# Machine-learning estimates for possibly hypothetical materials (not first-principles results)

Ag2CaGeS4 (#1) was studied in ML-r2SCAN and r2SCAN+rVV10, where its ε(0) equals 12.
Interstitial Se in Sr6Tb2Se3O2F8 (P1) (in the growth that favours it most) was studied in ML-r2SCAN with HSE06 band edges (remark: further charges may be stable), where its formation energy (EF = Eg/2) equals 2.2 eV.
LaScO3/LaAl0.25Lu0.75O3 on YScO3(001) was studied in an ML model of a dielectric-dependent hybrid + SOC (remark: this method failed a lab check), where its conduction band step from LaScO3 to LaAl0.25Lu0.75O3 equals 0.6 eV.
Within ML-r2SCAN, BiCu3Ir5WY4 (#65) is found to have a shear modulus of elasticity of 57 GPa.
a-GeSiTeSe (atomic ratio Ge:Si:Te:Se = 7:11:5:77) was studied in ML-r2SCAN+rVV10 (remark: a learned potential made the glass), where its ρ equals 4.0 g/cc.
Within ML-r2SCAN+rVV10, RbAl3Br8 (C2/m) is found to have an effective mass of a hole (m*h) of 5 m_e.
Within an ML model of a dielectric-dependent hybrid + SOC, the β-Al0.25In0.5Ga1.25O3/β-(InxGa1−x)2O3 (x = 0.125) heterojunction on β-Ga2O3(−201) (remark: this method failed a lab check) is found to have a valence band step from β-In0.25Ga1.75O3 to β-Al0.25In0.5Ga1.25O3 of 0.2 eV.
Within an ML model of a dielectric-dependent hybrid + SOC, the KxAg1−xTaO3 (x = 0.5)/BaxSr1−xTiO3 (x = 0.5) heterojunction on AgTaO3(001) (remark: this method failed a lab check) is found to have a valence band step from Ba0.5Sr0.5TiO3 to K0.5Ag0.5TaO3 of -0.1 eV.
Within an ML model of the study of adsorption in HSE06 (starting from r2SCAN's structures), the (100) surface plane of Fe2O4W (#36) is found to have a HSE06 adsorption energy of NH3 of -1.1 eV.
Within ML-r2SCAN, B9Hf3Hg2Ta2 (#191) is found to have a room-temperature resistivity of 14 μΩ-cm.
Fe3Ir4Mn (#63) was studied in ML-r2SCAN, where its B0 equals 236 GPa.
BiRb6SmTe6 (#160) (temperature: 300) was studied in ML-r2SCAN+rVV10, where its average lattice thermal conductivity κL at 300 K without isotope scattering (Boltzmann transport equation, r2SCAN) equals 0.6 W/(m·K).
Within ML-HSE06 + SOC, the Al0.5Ga0.5As0.9375P0.0625/AlxGa1−xAs (x = 0.375) heterojunction on GaAs(001) (remark: this method failed a lab check) is found to have a valence band step from Al0.375Ga0.625As to Al0.5Ga0.5As0.9375P0.0625 of -0.1 eV.
Within ML-r2SCAN, Ba4Bi2F4FeS6 (#62) is found to have an estimated energy gap of 0.8 eV.
The (21-32) surface of Ca2LaZn6 (P6/mmm) was studied in ML-r2SCAN, where its surface energy per unit area equals 0.9 J/m2.
Al2IrLaPd4 (#166) was studied in ML-r2SCAN, where its shear modulus of elasticity equals 44 GPa.
a PdSb2 contact on ZnSe(001) was studied in ML-r2SCAN, where its areal energy density of the interface equals 1.0 J/m2.
monolayer phosphorene on Ta2Se was studied in ML-r2SCAN+rVV10, where its unrelaxed work of adhesion equals 0.4 J/m2.
Within ML-r2SCAN, Pd2Ta4V5 (#2) is found to have a plasma energy ħω_p of 2.6 eV.
Within ML-r2SCAN, the a-SiO2/a-HfO2 heterostructure with a ternary oxide interlayer of 75 cation% Ho and 25 cation% Po (remark: a learned potential made the glass; this method failed a lab check; the HfO2 is largely crystalline) is found to have a ΔVth of -0.66 V.
Within an ML model of a dielectric-dependent hybrid + SOC, the PbGeO3/SrHfO3 heterojunction on KNbO3(001) (remark: this method failed a lab check) is found to have a valence band step from SrHfO3 to PbGeO3 of 1.1 eV.
Cr4Mo2O9 (P-3c1) (at 300 K) was studied in ML-r2SCAN+U, where its phonon thermal conductivity of the isotopically pure crystal equals 21 W/(m·K).
Within ML-r2SCAN+rVV10, Ru(10-10) [P63/mmc] on Ca4Bi2O(001) [I4/mmm] (remark: this method failed a lab check) is found to have an ideal work of separation (W_sep) of 2.1 J/m2.
Within ML-r2SCAN+rVV10, the (11-20) surface plane of Cd4Se3Te (#160) (from the bulk band edges) is found to have an E_vac − E_VBM of 5.4 eV.
Within ML-r2SCAN, Ca3Ta on Al2O3 (remark: a learned potential made the glass) is found to have an unrelaxed W_sep of 2.8 J/m2.
Cu2CdSiS4(010) [Pmn21] on Si(100) [Fd-3m], coincidence cell 2 was studied in ML-r2SCAN+rVV10 (remark: this method failed a lab check), where its ideal work of separation (W_sep) equals 0.9 J/m2.
Within ML-r2SCAN+rVV10, BMoO11PaSn2 (#4) is found to have an estimated energy gap of 2.4 eV.
a Tl(0001) contact to WSSe monolayer (Se side down) was studied in ML-r2SCAN+rVV10, where its unrelaxed work of adhesion equals 0.4 J/m2.
Within ML-RPBE, the (100) surface plane of GeTe31Zr32 (#8) is found to have a RPBE adsorption energy of H of -0.8 eV.
The (012) surface plane of OSb6 (#70) was studied in ML-PBEsol, where its surface energy per unit area equals 0.2 J/m2.
Pmc21 AlInN2(110) [wurtzite (10-10)] on Fm-3m TiC(100) was studied in ML-r2SCAN+rVV10 (remark: this method failed a lab check), where its ideal work of separation (W_sep) equals 2.0 J/m2.
La6O2Sn3 (#139) was studied in ML-r2SCAN, where its room-temperature resistivity equals 83 μΩ-cm.